# Estimates from a network trained on simulations for possibly hypothetical materials

We ran ML-DD-r2SCANH with spin-orbit coupling on Cd3 Cu3 S4 Te6 Zn2 [Cm] and found that its DD-r2SCANH minimum direct gap minus fundamental gap is 0.057 eV.

When Al3 Pd1 Sc4 [Pmm2] is calculated with ML-DFT (r2SCAN), the ħω_p (intraband, unscreened) is 3.13 eV.

We ran ML-DFT (r2SCAN) on Ag1 F13 Li3 Pt2 [Cm] and found that its magnitude of the hydrostatic piezoelectric coefficient dh is 1.96 pC/N.

We ran ML-r2SCAN shifted to the HSE06 gap on Al15 Cr1 O32 Zn8 [R-3m] and found that its ordinary refractive index at 589 nm is 1.78.

When Pb6Si2O [P21/c] is calculated with ML-DFT (r2SCAN), the elastic stiffness C66 is 11.7 GPa.

We ran ML-DFT (r2SCAN) on Ba1 K1 O6 Pd1 Ta1 [R3m] and found that its normal-incidence reflectivity from ε∞ is 0.206.

We ran ML-r2SCAN+rVV10 shifted to the HSE06 gap on Bi2 Se4 V1 [C2/m] and found that its optical absorption coefficient for vertical transitions at a wavelength of 589 nm is 13.1 per μm.

We ran ML-DFT (r2SCAN) on Cu1 Ni14 Zn1 [Amm2] and found that its Fermi-level DOS including spin-orbit effects is 1.05 per eV per atom.